{"compound": "AlN (100) surface", "space_group": "Pa3̄", "method": "ML-DFT-r2SCAN", "ionization energy [eV]": 5.0}
{"compound": "MnPbK (001) surface", "space_group": "Pnma", "method": "ML-r2SCAN+rVV10", "ionization energy [eV]": 2.3}
{"compound": "Al₂InCaSiN₅ (010) surface", "space_group": "Cc", "method": "ML-DFT-r2SCAN", "ionization energy [eV]": 4.5}
{"compound": "Bi₂Te₃ (101) surface", "space_group": "Pnma", "method": "ML-DFT-r2SCAN", "ionization energy [eV]": 5.3}
{"compound": "benitoite-type TiBaGe₃O₉ (0001) surface", "method": "ML-DFT-r2SCAN", "ionization energy [eV]": 4.1}
{"compound": "Si₃AsP₂ (201̄) surface", "space_group": "C2/m", "method": "ML-r2SCAN+rVV10", "ionization energy [eV]": 5.5}
{"compound": "Na₃Sb (101̄0) surface", "space_group": "P6₃/mmc", "method": "ML-r2SCAN+rVV10", "ionization energy [eV]": 2.9}
{"compound": "Na₂S₂O₇ (101̄) surface", "space_group": "C2/c", "method": "ML-DFT-r2SCAN", "ionization energy [eV]": 7.8}